Estimated by a model fitted to DFT

Compound; System; Method; Remark; Result
rutile TiO2; Ag in place of one Ti atom paired with substitutional Fe on the Ti sublattice; surrogate HSE06; shallow levels aren't counted; thermodynamic charge transition level (-4/-5) from the valence band 3.31 eV
α-Al2O3; first-neighbour pair formed by interstitial Fe and Y on the Al sublattice; surrogate HSE06; -; stabilization energy of the pair in Y_Al(0) + Fe_i(0) → Y_Al–Fe_i(0) 0.38 eV
zinc-blende BAs; pair made of an interstitial vanadium atom and a substitutional sodium impurity at the boron site; ML-predicted HSE06; -; E_bind for (Na_B–vanadium_i)× from Na_B′ + vanadium_i• (positive means attraction) 1.39 eV
monoclinic HfO2; Mn on Hf's site next to interstitial Li; ML-predicted HSE06; -; binding energy (positive if they attract) (Mn_Hf(-1) + Li_i(+1) → Mn_Hf–Li_i(0)) 0.82 eV